Rough figures, taken from calculations and perturbed at random.

If approximate HSE06 + SOC is used for In0.875Al0.125As0.3125P0.6875/In0.6875Ga0.3125As0.5P0.5 on InP(001), the resulting hole barrier from the first layer into the second is -0.1 eV.
Result for the gold–vacancy pair moving on the nickel sublattice in Ni (nickel), approximate r2SCAN level, vacancy formation energy: about 1.71 eV.
Within the approximate r2SCAN approximation, the segregation energy (from the interior of Si0.25Ge0.75) for the Ge/Si<sub>0.25</sub>Ge<sub>0.75</sub>(001) heterojunction with an interfacial Ge or Si atom replaced by Sn (2D concentration of 1.59×10¹⁴ atoms per cm²) (remark: the alloy is an ordered stand-in) takes the value 0.00 eV.
With approximate r2SCAN, the migration barrier (in all three dimensions) for the phosphorus–vacancy pair moving on the arsenic sublattice in AlAs (aluminium arsenide) (1+ charge state) (remark: The lowest form's or the saddle's largest moves, in the smaller cell and then in HSE06, add up to over 0.8 Å, so HSE06's value is less sure) is about 2.53 eV.
